Values estimated by a neural network for known or invented materials (not first-principles results):

Compound; Functional; Valence band offset of the film with respect to the substrate [eV]
CaF2(111) on top of ZrGeO4(001); ML-r2SCAN+rVV10 with HSE06 band edges; -1.8